Approximate values from a learned model

At the ML-DFT (r2SCAN) level, tetragonal SnZnRb2Se4 [I-42m, #121] (remark: without LO-TO splitting) shows a top zone-centre optical mode of 249 cm-1.
According to ML-DFT (r2SCAN), a crystalline Ni3Ir/amorphous alumina stack, with 7 O/nm² at the interface (remark: a learned potential made the glass) has an unrelaxed work of separation of 1.61 J/m².
At the ML-r2SCAN with HSE06's shift level, amorphous B0.42Bi0.35Si0.16Sn0.07O1.615 (remark: a learned potential made the glass; this method failed a lab check) shows an estimated E_g (Tauc) of 4.19 eV.
According to ML-DFT (r2SCAN), TiNbRhAu [P4mm] has a plasma frequency of 4.23 eV.
At the ML-DFT (r2SCAN) level, Dy2Co2Ge [Immm] shows a shear modulus of 40.9 GPa.
At the ML-DFT (r2SCAN) level, a (100)-oriented surface of cubic NbBiSr [P2_13, #198] shows a work function Φ of 3.09 eV.
According to ML-r2SCAN+rVV10 with HSE06 band edges, monoclinic Nb6C5(021)/anticotunnite cesium sulfide (100) (remark: this method failed a lab check) has an n-type Schottky barrier of 1.35 eV.
According to ML-DFT (r2SCAN), rhombohedral Ga5In3Ca4B2O19 [R3m, #160] has a static dielectric constant ε_0 of 11.7.